Approximate values from a learned model for materials that may not exist (not first-principles results).

Pd14CuAu [Amm2] / ML-DFT (r2SCAN) / unscreened plasma energy of free electrons 4.92 eV
Ca5Al2Ge2N8 [Pbcn] / ML-DFT (r2SCAN) / distance to the next valence band 0.000 eV
Sr2VN3 [Cmce] / ML-r2SCAN shifted to the HSE06 gap / refractive index at 589 nm (along c) 2.70
SrAgAl2 [Cmcm] / ML-DFT (r2SCAN) / daylight through a 10 nm film 27.4 %